| Crystal | Functional | Remark | Hole barrier [eV] |
|---|---|---|---|
| AuIn$_{2}$/AlN(000$\bar{1}$) contact | ML-r2SCAN with HSE06 band edges | this method failed a lab check | 2.19 |
| Ta/6H-SiC(000$\bar{1}$) contact | ML-r2SCAN with HSE06 band edges | this method failed a lab check | 2.29 |
| Pd2Ga on InAlP2(110) | ML-r2SCAN with HSE06 band edges | this method failed a lab check | 1.04 |
| YPt$_{2}$/AlGaAs$_{2}$(001) contact | ML-r2SCAN with HSE06 band edges | this method failed a lab check | 1.03 |
| NbGa$_{3}$/Si(111) contact, with In segregated at the interface | ML-r2SCAN with HSE06 band edges | this method failed a lab check | 0.57 |
| RhO$_{2}$/H-terminated diamond(110) contact | ML-r2SCAN with HSE06 band edges | this method failed a lab check | 0.32 |
| Pt$_{3}$Sn/6H-SiC(000$\bar{1}$) contact | ML-r2SCAN with HSE06 band edges | this method failed a lab check | 2.13 |
| Y$_{5}$Sn$_{3}$/SiGe(001) contact | ML-r2SCAN with HSE06 band edges | this method failed a lab check | 0.67 |
| ReO$_{3}$/Ge(110) contact | ML-r2SCAN with HSE06 band edges | this method failed a lab check | 0.19 |
| VPd$_{3}$/ZnO(10$\bar{1}$0) contact | ML-r2SCAN with HSE06 band edges | this method failed a lab check | 2.54 |
| HfPd$_{3}$/AlSb(001) contact | ML-r2SCAN with HSE06 band edges | this method failed a lab check | 0.56 |
| Co2B on AlN(0001) | ML-r2SCAN with HSE06 band edges | this method failed a lab check | 2.81 |
| ScGe/Cd$_{2}$SeTe(110) contact | ML-r2SCAN with HSE06 band edges | this method failed a lab check | 1.34 |
| LuSi/GaP(110) contact | ML-r2SCAN with HSE06 band edges | this method failed a lab check | 1.12 |
| CuS2 on InGaP2(001) | ML-r2SCAN with HSE06 band edges | this method failed a lab check | 0.94 |
| CoIn$_{3}$/Si(001) contact, with B segregated at the interface | ML-r2SCAN with HSE06 band edges | this method failed a lab check | 0.46 |
| VPt2 on Ge(110) | ML-r2SCAN with HSE06 band edges | this method failed a lab check | 0.00 |
| Pd3B on GaAs(001) | ML-r2SCAN with HSE06 band edges | this method failed a lab check | 0.53 |
| LaPd$_{5}$/Ge(110) contact | ML-r2SCAN with HSE06 band edges | this method failed a lab check | 0.02 |
| Ca$_{5}$Si$_{3}$/BP(110) contact | ML-r2SCAN with HSE06 band edges | this method failed a lab check | 0.68 |
| LaPt$_{5}$/AlGaN$_{2}$(000$\bar{1}$) contact | ML-r2SCAN with HSE06 band edges | this method failed a lab check | 1.29 |
| Ta2Ni on ZnSe(001) | ML-r2SCAN with HSE06 band edges | this method failed a lab check | 1.06 |
| Mg$_{3}$La/β-Ga$_{2}$O$_{3}$(100) contact | ML-r2SCAN with HSE06 band edges | this method failed a lab check | 4.30 |
| YGa$_{6}$/ZnS(001) contact | ML-r2SCAN with HSE06 band edges | this method failed a lab check | 2.43 |
| Ti$_{3}$AlC$_{2}$/CdSe(000$\bar{1}$) contact | ML-r2SCAN with HSE06 band edges | this method failed a lab check | 1.48 |
| Ta$_{2}$Ni/InP(110) contact | ML-r2SCAN with HSE06 band edges | this method failed a lab check | 1.00 |
| TiAl/Si(001) contact | ML-r2SCAN with HSE06 band edges | this method failed a lab check | 0.83 |
| HfGe/InAlAs$_{2}$(001) contact | ML-r2SCAN with HSE06 band edges | this method failed a lab check | 0.85 |
| Hf2Si on diamond(001) | ML-r2SCAN with HSE06 band edges | this method failed a lab check | 1.39 |
| TiPdGe/AlGaSb$_{2}$(001) contact | ML-r2SCAN with HSE06 band edges | this method failed a lab check | 0.35 |
| Sc3RuC4 on CdS(0001) | ML-r2SCAN with HSE06 band edges | this method failed a lab check | 2.47 |
| HfW$_{2}$/Si(111) contact, with Sn segregated at the interface | ML-r2SCAN with HSE06 band edges | this method failed a lab check | 0.74 |